# Surrogate-model predictions for materials that may not exist (not simulated directly)

La3Al2VO9 (lanthanum aluminum vanadium oxide) in #12
functional: ML-r2SCAN+U
F_vib including zero-point energy at 298 K: 41 meV atom⁻¹